Surrogate-model predictions

ML-estimated HSE06 run on rutile GeO2 [P42/mnm], Fe_Ge substitution next to magnesium replacing a germanium atom (remark: shallow levels aren't counted) finished: ε(-2/-3) above the valence band maximum = 2.55 eV
ML-predicted HSE06 run on zircon-type HfSiO4, Na on Hf's site next to Sr on Si's site (remark: shallow levels aren't counted) finished: 0/-1 ionization level above the VBM = 1.33 eV
surrogate HSE06 run on β-Ga2O3, nearest-neighbor pair of interstitial chromium and beryllium substituting for gallium (remark: shallow levels aren't counted) finished: position of the +2/+1 level above the VBM = 1.95 eV
ML-estimated HSE06 run on wurtzite AlN, Fe in place of one Al atom paired with Mn replacing an Al atom (remark: shallow levels aren't counted) finished: transition level above valence band (+1/0) = 1.31 eV
ML-predicted DFT-HSE06 run on h-BN, defect pair of a B vacancy and a vanadium interstitial (remark: shallow levels aren't counted) finished: (−1/−2) charge transition level above the VBM = 5.07 eV
ML-HSE06 run on monoclinic ZrO2, F on O's site next to Mo on Zr's site (remark: shallow levels aren't counted) finished: thermodynamic -1/-2 level above the valence band = 5.15 eV
ML-predicted HSE06 run on wurtzite GaN, 1NN complex of K at a site normally held by Ga with Si on the Ga sublattice (remark: shallow levels aren't counted) finished: energy of the +1/0 transition above the valence band top = 0.74 eV
ML-HSE06 run on rock-salt MgO, C_O-V_Mg complex (remark: shallow levels aren't counted) finished: transition level above valence band (-3/-4) = 5.08 eV
estimated HSE06 run on monoclinic HfO2, Mn on Hf's site next to a vacancy of O (remark: shallow levels aren't counted) finished: transition level above valence band (-1/-2) = 4.65 eV
ML-estimated HSE06 run on Si2N2O [Cmc21], H at an interstitial site and the C-on-Si substitution on neighbouring sites (remark: shallow levels aren't counted) finished: transition level above valence band (-1/-3) = 6.21 eV
ML-HSE06 run on C [Fd-3m], Be on C's site next to Pd on C's site (remark: shallow levels aren't counted) finished: 0/-1 level, VBM-referenced = 2.94 eV
estimated HSE06 run on zinc-blende CdTe [F-43m], Ag_Cd-C_Cd complex (remark: shallow levels aren't counted) finished: +1/-1 level relative to the VBM = 1.17 eV
estimated HSE06 run on InGaZnO4 [P2/m], nearest-neighbor pair of a F interstitial and Nb on the Ga site, an ordered alloy (remark: shallow levels aren't counted) finished: +2/+1 charge-state transition energy above the VBM = 0.24 eV
ML-estimated HSE06 run on rutile TiO2 [P42/mnm], S_O substitutional defect and C occupying one O site on neighbouring sites (remark: shallow levels aren't counted) finished: thermodynamic +6/+4 level above the valence band = 2.17 eV
surrogate HSE06 run on silicon, Fe_i-Ni_i pair (remark: shallow levels aren't counted) finished: +1/0 level, VBM-referenced = 0.74 eV
estimated HSE06 run on wurtzite BeO, B-on-Be substitution adjacent to Cl at a site normally held by O (remark: shallow levels aren't counted) finished: (0/-2) level measured from the valence band maximum = 7.48 eV
ML-estimated HSE06 run on bixbyite In2O3, P at an O site paired with a vacancy on the In site (remark: shallow levels aren't counted) finished: location of ε(+2/+1) above the valence band edge = 2.31 eV
ML-HSE06 run on 3C-SiC, nearest-neighbour pair of the Pt-on-C substitution and Cl substituting for Si (remark: shallow levels aren't counted) finished: location of ε(+3/+2) above the valence band edge = 0.4 eV
estimated HSE06 run on wurtzite ZnO, Zn at an interstitial site directly beside Ti on the Zn sublattice (remark: shallow levels aren't counted) finished: ε(+3/+2) − E_V = 1.72 eV
ML-estimated HSE06 run on zircon, ZrSiO4, P at a site normally held by O as a nearest neighbour of the Sr-on-Si substitution (remark: shallow levels aren't counted) finished: E(+1/-1) − E_VBM = 3.25 eV
ML-HSE06 run on Hf0.5Zr0.5O2 in hafnia's polar orthorhombic form, with Hf and Zr in alternate (001) planes, Sb substituting for Zr with W substituting for Hf as its nearest neighbour (remark: shallow levels aren't counted) finished: transition level above valence band (+2/+1) = 3.33 eV
ML-predicted HSE06 run on zinc-blende GaAs [F-43m], interstitial Ni atom and interstitial C on neighbouring sites (remark: shallow levels aren't counted) finished: (+1/0) level measured from the valence band maximum = 0.22 eV
ML-estimated HSE06 run on cubic BAs [F-43m], N on As's site next to a vacancy of As (remark: shallow levels aren't counted) finished: transition level for 0/-1 relative to the VBM = 1.14 eV
estimated HSE06 run on alpha-quartz SiO2 [P3221], P at a site normally held by Si immediately neighbouring Cr at an interstitial site (remark: shallow levels aren't counted) finished: transition level above valence band (+3/+2) = 1.36 eV